film of TaP(001) (I41md) on 4H SiC(11-20)
functional: ML-r²SCAN+rVV10
remark: this method failed a lab check
work of separation: 4.41 J/m²

film of Ag3Sn(001) (Pmmn) on Y2MoO6(100) (C2/c)
functional: ML-r²SCAN+rVV10
remark: this method failed a lab check
work of separation: 0.75 J/m²

film of Ti3Al(10-10) (P63/mmc) on Cu2GeSe3(010) (Cc)
functional: ML-r²SCAN+rVV10
remark: this method failed a lab check
work of separation: 2.94 J/m²

film of GeSe(001) (Pnma) on Cu3TaSe4(110) (P-43m)
functional: ML-r²SCAN+rVV10
remark: this method failed a lab check
work of separation: 0.55 J/m²

P63/mmc Er(10-11) on P-1 In4Sn3O12(001)
functional: ML-r²SCAN+rVV10
remark: this method failed a lab check
work of separation: 5.27 J/m²

film of Cu3Al(100) (Pmmn) on Ru(0001) (P63/mmc)
functional: ML-r²SCAN+rVV10
remark: this method failed a lab check
work of separation: 4.37 J/m²

film of LaZn(110) (Pm-3m) on SnF3(100) (Fm-3m)
functional: ML-r²SCAN+rVV10
remark: this method failed a lab check
work of separation: 2.64 J/m²

film of AlGaAs2(001) (P-4m2) [zincblende (100)] on AgAlTe2(110) (I-42d)
functional: ML-r²SCAN+rVV10
remark: this method failed a lab check
work of separation: 0.61 J/m²

film of BaAu2O4(110) (I41/a) on ScPt(110) (Pm-3m)
functional: ML-r²SCAN+rVV10
remark: this method failed a lab check
work of separation: 4.15 J/m²

I4/mmm K2HgO2(001) on P6/mmm YGa2(10-11), fit 2
functional: ML-r²SCAN+rVV10
remark: this method failed a lab check
work of separation: 0.59 J/m²

film of Cu3VSe4(110) (P-43m) on NbB2(10-11) (P6/mmm)
functional: ML-r²SCAN+rVV10
remark: this method failed a lab check
work of separation: 1.21 J/m²

film of Ti5Si4(001) (P41212) on BiCuS2(001) (Pnma)
functional: ML-r²SCAN+rVV10
remark: this method failed a lab check
work of separation: 2.45 J/m²

Pmn21 Ag3PS4(100) on Fd-3m Ag2MoO4(110)
functional: ML-r²SCAN+rVV10
remark: this method failed a lab check
work of separation: 0.71 J/m²

P42/mnm MgF2(110) on P63/m Si3N4(10-10)
functional: ML-r²SCAN+rVV10
remark: this method failed a lab check
work of separation: 1.35 J/m²

film of SrO(100) (Fm-3m) on GaAs(110) (F-43m)
functional: ML-r²SCAN+rVV10
remark: this method failed a lab check
work of separation: 0.45 J/m²

R-3m Ge4As2Te7(0001) on F-43m AlAs(110)
functional: ML-r²SCAN+rVV10
remark: this method failed a lab check
work of separation: 0.31 J/m²

I4/mmm Ba3In2O6(001) on P-43m Cu3VSe4(110)
functional: ML-r²SCAN+rVV10
remark: this method failed a lab check
work of separation: 0.82 J/m²

film of SrHfO3(010) (Pnma) on Mg3NF3(100) (Pm-3m)
functional: ML-r²SCAN+rVV10
remark: this method failed a lab check
work of separation: 2.69 J/m²

Pnnm CuSe2(001) on P63/mmc Ho(10-11), fit 3
functional: ML-r²SCAN+rVV10
remark: this method failed a lab check
work of separation: 4.43 J/m²

film of LaOBr(001) (P4/nmm) on GaSb(110) (F-43m)
functional: ML-r²SCAN+rVV10
remark: this method failed a lab check
work of separation: 0.18 J/m²

film of MoO2(010) (P21/c) on In2Ge2O7(010) (C2/m)
functional: ML-r²SCAN+rVV10
remark: this method failed a lab check
work of separation: 0.96 J/m²

Pnma Cd2GeAs4(100) on Cmc21 BaZnF4(010), fit 2
functional: ML-r²SCAN+rVV10
remark: this method failed a lab check
work of separation: 0.31 J/m²

film of MoN(10-10) (P63mc) on AlSb(110) (F-43m)
functional: ML-r²SCAN+rVV10
remark: this method failed a lab check
work of separation: 1.74 J/m²

film of CaF2(111) (Fm-3m) on NbP(101) (I41md)
functional: ML-r²SCAN+rVV10
remark: this method failed a lab check
work of separation: 0.73 J/m²

film of ZrN(100) (Fm-3m) on Na(100) (Im-3m), coincidence cell 2
functional: ML-r²SCAN+rVV10
remark: this method failed a lab check
work of separation: 0.61 J/m²

Fm-3m NaBr(100) on I4/m Nb5Te4(100)
functional: ML-r²SCAN+rVV10
remark: this method failed a lab check
work of separation: 0.23 J/m²

film of TeO3(01-12) (R-3c) on Y3GaO6(110) (Cmc21)
functional: ML-r²SCAN+rVV10
remark: this method failed a lab check
work of separation: 1.94 J/m²

film of PtSn(10-11) (P63/mmc) on BaMoO4(001) (I41/a)
functional: ML-r²SCAN+rVV10
remark: this method failed a lab check
work of separation: 0.67 J/m²

Pm-3m MgAu(100) on Fm-3m CdO(100), fit 2
functional: ML-r²SCAN+rVV10
remark: this method failed a lab check
work of separation: 1.74 J/m²

film of TaSi2(0001) (P6422) on TbMg(100) (Pm-3m)
functional: ML-r²SCAN+rVV10
remark: this method failed a lab check
work of separation: 3.09 J/m²

film of YPtSb(100) (F-43m) on GeO2(110) (P42/mnm)
functional: ML-r²SCAN+rVV10
remark: this method failed a lab check
work of separation: 1.44 J/m²

Fd-3m Mg2GeO4(110) on P63/mmc CaIn2P2(10-10), fit 2
functional: ML-r²SCAN+rVV10
remark: this method failed a lab check
work of separation: 1.28 J/m²